Estimates, from a fitted model

Correction: the ML-estimated modulus of compression of GdCoTi₃O₉ is 190 GPa.

The ML-estimated band gap shown by Cu₁.₉₂O₀.₇₁₇₆Te₀.₀₆₂₄Br₀.₃ is 2.6 electron-volts.

Note that the room-temperature ML-estimated band gap of K₀.₉₂Cs₀.₀₈Ag₂PS₄ (I-42m, #121) is 2.88 electronvolts.

ordered In₀.₂₅Al₀.₇₅Sb exhibits an ML-estimated isotropic shear modulus of 28.4 GPa.

fwiw the ML-estimated thermal conductivity of HfP₂O₆ is 5.4 W/(m K)

The ML-estimated heat of formation of CdAg2O2 is -0.60 eV/atom.

Thanks — so O₆SSiSr has an ML-estimated Poisson ratio of 0.28, right?

Caption: Cs3As4C3O9 unit cell. ML-estimated forbidden gap: 3.0 electron volts.

Slide 4: V0.485Mn0.485Sb2 at a glance
ML-estimated bulk modulus: 73 gigapascals

Property summary for NaCaCl3(H2O)2: ML-estimated refractive index n, 1.6.

Parameter used for Fe₄C — ML-estimated formation enthalpy per atom: 0.02 eV/atom

In Co₂Ru, ML-estimated melting point is 2300 K.